Surrogate-model predictions for possibly hypothetical materials (not first-principles results)

Q: What does ML-r2SCAN meta-GGA give for Ca3MoN4 (space group Pmn21, no. 31)?
A: The static dielectric constant is 10.8.

Q: What does ML-r2SCAN meta-GGA give for BSe2Tl (space group R-3m, no. 166)?
A: The static dielectric constant is 19.9.

Q: What does ML-r2SCAN+U and HSE06 give for K2MnV4O12 (space group P21/c)?
A: The static dielectric constant is 8.5.

Q: What does ML-PBE0 give for GdNbO6Ra2 (space group P-3m1, no. 164)?
A: The static dielectric constant is 53.4.

Task: estimate the ML-r2SCAN and r2SCAN+rVV10 result for AgHfInS4 (space group P4122, no. 91).
Answer: static dielectric constant 16.5

Q: What does ML-r2SCAN meta-GGA give for AlCu2GaIn2O8 (space group P4mm, no. 99)?
A: The static dielectric constant is 12.4.

Q: What does ML-r2SCAN meta-GGA give for GeMo4O16Si (space group P63, no. 173)?
A: The static dielectric constant is 11.1.

Q: What does ML-r2SCAN and PBEsol+U give for MnSc2Te2Po2 (space group Cm)?
A: The static dielectric constant is 25.7.

Q: What does ML-r2SCAN meta-GGA give for C12H20AuN3Se (space group P-1, no. 2)?
A: The static dielectric constant is 4.19.

Task: estimate the ML-PBEsol+U result for Cr3SbMoO9 (space group Ima2).
Answer: static dielectric constant 15.9

Q: What does ML-HSE06 hybrid DFT give for AlKO4Si (space group I-4, no. 82)?
A: The static dielectric constant is 5.68.

Q: What does ML-r2SCAN meta-GGA give for AlGaMn2O4 (space group P-3m1, no. 164)?
A: The static dielectric constant is 12.5.